Learned estimates of DFT results for possibly hypothetical materials (not first-principles results).

crystal  space group  system  method  defect formation enthalpy ΔHf [eV]
Sb4O9  R-3  neutral O vacancy, O-rich  ML-r²SCAN+rVV10  2.52
Ag3SbSe3  P-31m  V_Ag⁰, under silver-rich conditions  ML-r²SCAN+rVV10  0.05
SrV4N2S  P-6m2  Vac_S⁰, under sulfur-rich conditions  ML-r2SCAN  3.40
SrHgBiIn  P-3m1  V_In⁰, under indium-rich conditions  ML-r²SCAN+rVV10  0.82
Zr24N31  Pm  V_N⁰, under nitrogen-rich conditions  ML-r2SCAN  0.91
Y5Fe12SiGe6  P-3m1  neutral Fe vacancy, Fe-rich  ML-r2SCAN  0.59
AlHf3N5  Pnma  V_Al⁰, under aluminum-rich conditions  ML-r2SCAN  6.67
Mn3In4  P4/mmm  V_Mn⁰, under manganese-rich conditions  ML-r2SCAN  0.38
Mg7Ag2Au2  Imm2  V_Ag⁰, under silver-rich conditions  ML-r2SCAN  0.76
Y6NiSe2S3  Fmm2  V_Ni⁰, under nickel-rich conditions  ML-r²SCAN+rVV10  1.04
Pd3Sn  Pm-3m  neutral Pd vacancy, Pd-rich  ML-LDA  1.28
MnTa3N4  Cmcm  V_Mn⁰, under manganese-rich conditions  ML-r2SCAN  0.63
Sr2ZnSi3  Fmmm  V_Zn⁰, under zinc-rich conditions  ML-r2SCAN  1.08
SrCuPdSn2  P4/nmm  neutral Sr vacancy, Sr-rich  ML-r2SCAN  3.67
YbMg2N2  P-3m1  V_N⁰, under nitrogen-rich conditions  ML-r2SCAN  4.06
spinel CuCr2Se4  -  V_Se⁰, under selenium-rich conditions  ML-r2SCAN  2.25
Ba2AuGaTe  P63/mmc  V_Au⁰, under gold-rich conditions  ML-r²SCAN+rVV10  1.49
CaV2O6 (calcium metavanadate)  C2/m  Vac_Ca⁰, under calcium-rich conditions  ML-r2SCAN  11.27
La4Ga3Rh4Au  Pmma  neutral Rh vacancy, Rh-rich  ML-r2SCAN  1.35
Zr  Pm-3n  neutral Zr vacancy, Zr-rich  ML-r2SCAN  2.25
SrNi2S3  Pna21  V_Sr⁰, under strontium-rich conditions  ML-r2SCAN  5.67
Li8SnSb4  Fd-3m  V_Sb⁰, under antimony-rich conditions  ML-r²SCAN+rVV10  1.64
SnTi19C20  Imma  neutral C vacancy, C-rich  ML-r2SCAN  -0.04
La2Mo2O9  P21/c  neutral O vacancy, O-rich  ML-HSE06  4.09
Hf2InGe  P63/mmc  V_Ge⁰, under germanium-rich conditions  ML-r2SCAN  3.25
AlZr4P3  P63/mmc  V_P⁰, under phosphorus-rich conditions  ML-r2SCAN  3.73
ZrTiS4  P1  V_S⁰, under sulfur-rich conditions  ML-r²SCAN+rVV10  2.09
KCr3S3  P63/m  V_S⁰, under sulfur-rich conditions  ML-r2SCAN  3.56
Mo6Pd6C  Fd-3m  neutral Mo vacancy, Mo-rich  ML-r2SCAN  1.86
Ti2TeO5  C2/c  neutral Ti vacancy, Ti-rich  ML-r2SCAN  7.55
BaYNaS3  Cmcm  V_Y⁰, under yttrium-rich conditions  ML-r2SCAN  9.65
YAg5In  Pnma  V_Y⁰, under yttrium-rich conditions  ML-r2SCAN  2.57